Estimated by a model fitted to DFT

We ran ML-r²SCAN+rVV10 on Ru(0001) on HfSi2(101) (C49 structure) (remark: this method has passed no lab check, and failed one on pairs that react) and found that its work of separation W_sep is 4.31 J/m^2.